Estimated by a model fitted to DFT

With estimated DFT-HSE06, we obtain for Hf on Si's site next to Te on O's site in alpha-quartz SiO2 (P3221) a binding energy of the complex ((Hf_Si–Te_O)′ from Hf_Si^{×} + Te_O′, positive = bound) of 0.94 eV.
With ML-DFT-HSE06, we obtain for a complex of a K-for-Si substitution and a C interstitial defect (K_Si–C_i) in β-Si3N4 a binding energy of the complex ((K_Si–C_i)^{••} from K_Si^{•} + C_i^{•}, positive = bound) of 2.14 eV.
With estimated DFT-HSE06, we obtain for Al on Si's site next to Hf on Si's site in zinc-blende SiGe (F-43m) (an ordered alloy) a binding energy of the complex ((Al_Si–Hf_Si)′ from Al_Si′ + Hf_Si^{×}, positive = bound) of 0.02 eV.
Calculations on a complex of a H interstitial defect and a Li interstitial defect (H_i–Li_i) in α-Al2O3 (R-3c) with surrogate DFT-HSE06 yield a binding energy of the complex (Fermi energy at the conduction band edge, positive = bound) of 0.26 eV.
Calculations on a complex of a B-for-Hf substitution and an In-for-Hf substitution (B_Hf–In_Hf) in monoclinic HfO2 with ML-DFT-HSE06 yield a binding energy of the complex ((B_Hf–In_Hf)′′′ from B_Hf′′ + In_Hf′, positive = bound) of -0.12 eV.
With ML-DFT-HSE06, we obtain for a complex of Cl at a substitutional site and a lattice vacancy (Cl_C–V_C) in C (Fd-3m) a binding energy of the complex ((Cl_C–V_C)′ from Cl_C^{×} + V_C′, positive = bound) of 8.79 eV.
Calculations on a complex of a Mn-for-Ga substitution and a C interstitial defect (Mn_Ga–C_i) in β-Ga2O3 with ML-DFT-HSE06 yield a binding energy of the complex ((Mn_Ga–C_i)^{••} from Mn_Ga^{×} + C_i^{••}, positive = bound) of 0.25 eV.
With ML-DFT-HSE06, we obtain for Ti on Sc's site next to Zn on Sc's site in cubic Sc2O3 (Ia-3) a binding energy of the complex ((Ti_Sc–Zn_Sc)′′ from Ti_Sc′ + Zn_Sc′, positive = bound) of -0.04 eV.
Calculations on a complex of an O-for-S substitution and an Y-for-W substitution (O_S–Y_W) in 2H-WS2 with ML-estimated DFT-HSE06 yield a binding energy of the complex ((O_S–Y_W)′′ from O_S^{×} + Y_W′′, positive = bound) of 0.74 eV.
Calculations on interstitial Co next to interstitial H in monoclinic ZrO2 (P21/c) with ML-estimated DFT-HSE06 yield a binding energy of the complex (neutral defects, positive = bound) of 1.67 eV.
With estimated DFT-HSE06, we obtain for a complex of a Ta-for-Ge substitution and a N interstitial defect (Ta_Ge–N_i) in α-quartz GeO2 (P3_121) a binding energy of the complex ((Ta_Ge–N_i)^{•••} from Ta_Ge^{•} + N_i^{••}, positive = bound) of -1.05 eV.
Calculations on Sn on Ge's site next to interstitial N in diamond-cubic Ge (Fd-3m) with ML-estimated DFT-HSE06 yield a binding energy of the complex ((Sn_Ge–N_i)^{×} from Sn_Ge^{×} + N_i^{×}, positive = bound) of 0.2 eV.
With estimated DFT-HSE06, we obtain for a complex of a Li interstitial defect and a N interstitial defect (Li_i–N_i) in Si a binding energy of the complex ((Li_i–N_i)^{×} from Li_i^{•} + N_i′, positive = bound) of 1.37 eV.
Calculations on Cd on Al's site next to interstitial Na in wurtzite AlN (P63mc) with surrogate DFT-HSE06 yield a binding energy of the complex ((Cd_Al–Na_i)^{×} from Cd_Al′ + Na_i^{•}, positive = bound) of 0.78 eV.
Calculations on Ag on Ga's site next to a vacancy of N in wurtzite GaN (P63mc) with ML-DFT-HSE06 yield a binding energy of the complex (Fermi energy at mid-gap, positive = bound) of 2.43 eV.
With ML-estimated DFT-HSE06, we obtain for a complex of a F-for-O substitution and a K-for-Mg substitution (F_O–K_Mg) in MgO a binding energy of the complex ((F_O–K_Mg)^{••} from F_O^{•} + K_Mg^{•}, positive = bound) of 0.24 eV.